# Predictions of a model fitted to DFT for possibly hypothetical materials (not first-principles results)

With ML-r2SCAN with HSE06's shift, we obtain for amorphous Al31Te69 (remark: a learned potential made the glass; this method failed a lab check) an estimated Tauc gap of 1.1 eV.
With ML-r2SCAN with HSE06's shift, we obtain for amorphous Hf53Te36P11 oxide (remark: a learned potential made the glass; this method failed a lab check) an estimated Tauc gap of 4.1 eV.